# A fitted model's guesses for materials that may not exist (not calculations)

GeRu2O6 (110) [P4_2/mnm] / an ML model of the study of adsorption in HSE06+D4 (starting from r²SCAN+rVV10's structures) / S* adsorption energy ΔE_ads (hybrid DFT, HSE06+D4) -0.15 eV
LiAg3Te2 [P2_1/c] / ML-r²SCAN / isotopically pure average lattice thermal conductivity at 300 K (r2SCAN, BTE) 0.34 W/m-K
NaLuMo2O8 [I-4], Mo/Na site exchange, charge: 0 / ML-r²SCAN / energy required to interchange two atoms on nearby lattice sites 5.23 eV
Al2GeTe (120) [Pmc2_1] / ML-r²SCAN+rVV10 / IP 5.00 eV
CsSrBi [Pnma], (101) surface / ML-r²SCAN / IP 2.46 eV
CuNbCO5 [Pbca] / ML-r²SCAN / isotopically pure average lattice thermal conductivity at 300 K (r2SCAN, BTE) 1.55 W/m-K
TiAl(101) bonded to Y2SiO5(001) / ML-r²SCAN+rVV10 with HSE06 band edges / n-type SBH 2.40 eV
CaSnI4 [C2/m] / ML-r²SCAN+rVV10 / ΔEf -1.19 eV per atom
Sr(111) bonded to YF3(111) / ML-r²SCAN+rVV10 (remark: this method failed a lab check) / interface separation energy 0.76 J m⁻²
V2PdC (20-23) [P6_3/mmc] / ML-r²SCAN / surface energy per unit area 2.41 J m⁻²
Ru(0001) on Mo2C(101) (ζ-Fe2N structure) / ML-r²SCAN+rVV10 (remark: this method failed a lab check) / interface separation energy 4.55 J m⁻²
RbScS2 [P-1], scandium antisite on the sulfur site / ML-r²SCAN+rVV10 with HSE06 band edges (remark: further charges may be stable) / (0/−) level relative to the valence band maximum 2.60 eV
Au(111) bonded to CaZrO3(001) / ML-r²SCAN+rVV10 with HSE06 band edges / n-type SBH 2.66 eV
CaScNbZn2O7 [P6_3/mmc], calcium antisite on the zinc site / ML-r²SCAN with HSE06 band edges (remark: further charges may be stable) / (+/0) level relative to the valence band maximum 0.64 eV
interface of Ga0.3125Al0.6875Sb with Al0.25In0.75As (substrate: InP(110)) / ML-HSE06 + spin-orbit coupling (remark: this method failed a lab check) / valence band step from In0.75Al0.25As to Al0.6875Ga0.3125Sb 0.69 eV
interface of In0.125Al0.25Ga0.625Sb with In0.6875Ga0.3125As0.6875Sb0.3125 (substrate: AlAs0.25Sb0.75(110)) / ML-HSE06 + spin-orbit coupling (remark: this method failed a lab check) / conduction band step from In0.125Al0.25Ga0.625Sb to In0.6875Ga0.3125As0.6875Sb0.3125 -0.87 eV
Cs2SrEuBi2 [P-4m2] / ML-r²SCAN+rVV10 / bulk modulus B0 16.9 GPa
a-Si–Al–Li–O (23.3 at.% Si, 7.6 at.% Al, 7.3 at.% Li and 61.8 at.% O) / ML-r²SCAN+rVV10 (remark: a learned potential made the glass) / E_form -2.95 eV per atom
Pnma YF3(010) on an I4/mcm Hf2Ge(112) substrate, lattice match 2 / ML-r²SCAN+rVV10 (remark: this method failed a lab check) / work of separation per unit area 1.11 J m⁻²
La6PuMnZnO14 [P2_1/c] / ML-r²SCAN+U / ΔEf -3.36 eV per atom
HfZrSnO6 [Pna2_1] / ML-r²SCAN+rVV10 / ΔEf -3.18 eV per atom
GaN [F-43m], substitutional sulfur impurity at the nitrogen site, in the growth that favours it most / ML-r²SCAN with HSE06 band edges (remark: further charges may be stable) / formation energy (EF = Eg/2) 0.95 eV
NiAl2Se3 [Pnma], selenium vacancy / ML-HSE06 (remark: further charges may be stable) / (+/0) level relative to the valence band maximum 0.46 eV
Zr(GeO3)2 [I-42d] / ML-r²SCAN+rVV10 / estimated VBM–CBM gap 4.91 eV